Estimates from a network trained on simulations:

La12Se3Sn (P4/mmm); ML-r2SCAN; predicted bandgap: 0.00 eV
potassium mercury fluoride K2Hg3F8 (R-3c); ML-r2SCAN0; predicted bandgap: 4.79 eV
Zr5NbCu12Ge3Pb9 (I-4); ML-r2SCAN; predicted bandgap: 0.00 eV
sodium lithium lanthanum bromide Na2LiLaBr6 (R3); ML-r2SCAN+rVV10; predicted bandgap: 4.43 eV
Sr-Ca-Rh-Pd compound Sr3Ca3RhPd2 (P-62m); ML-r2SCAN; predicted bandgap: 0.00 eV
Zr-Ni-Pd-Ga compound ZrNiPdGa (F-43m); ML-r2SCAN; predicted bandgap: 0.00 eV
iron zinc sulfide FeZnS (P63/mmc); ML-r2SCAN; predicted bandgap: 0.00 eV
Hf-Zn-Ga-Fe compound HfZn4Ga6Fe (I-4); ML-r2SCAN; predicted bandgap: 0.00 eV